Properties predicted by machine learning for materials that may not exist

Ag2MgPbS4 (P-3m1) | ML-HSE06 | predicted bandgap energy: 0.12 eV
Ti6IrZn (Pm-3), (111) surface | ML-r²SCAN | vacuum work function: 3.46 eV
Sr3SnBr4F4 (P4mm) | ML-HSE06 | predicted bandgap energy: 3.99 eV
chromium (110) in contact with Sn-terminated strontium stannate (010) | ML-r2SCAN+rVV10 with HSE06 band edges | n-SBH: 0.17 eV